Estimates for ideal, clean interfaces

At the surrogate r²SCAN+rVV10 level, monoclinic MoO₂ (10-1)/antifluorite K₂Te (111) (remark: this method failed a lab check: work of separation) shows a separation work of 0.47 J/m².